Estimated by a model fitted to DFT

Cu2GeTe3(010)/Ge3N4(10-10) junction / surrogate r²SCAN+rVV10 (remark: this method failed a lab check: work of separation) / work of separation (WoS): 1.11 J m-2
NbSb2(10-1)/BaSi2O5(100) junction / surrogate r²SCAN+rVV10 (remark: this method failed a lab check: work of separation) / work of separation (WoS): 0.29 J m-2
CuAu(001)/SrH2(100) junction / surrogate r²SCAN+rVV10 (remark: this method failed a lab check: work of separation) / work of separation (WoS): 1.68 J m-2
β-Co(111)/Cs2P3(111) junction / surrogate r²SCAN+rVV10 (remark: this method failed a lab check: work of separation) / work of separation (WoS): 1.35 J m-2
P6222 TaGe2(10-10) on I4/mmm Mn2Au(110) / surrogate r²SCAN+rVV10 / work of separation (WoS): 2.53 J m-2
Ca-terminated orthorhombic perovskite-type CaZrO3(010)–NiAl(110) interface / surrogate r²SCAN+rVV10 (remark: this method failed a lab check: a work of adhesion's change between two substrates) / interfacial cleavage energy: 1.24 J m-2
Sc5Si3(10-10)/NdCd(100) junction / surrogate r²SCAN+rVV10 / work of separation (WoS): 2.35 J m-2
ZrGe(001)/AlNbO4(20-1) junction / surrogate r²SCAN+rVV10 (remark: this method failed a lab check: work of separation) / work of separation (WoS): 1.75 J m-2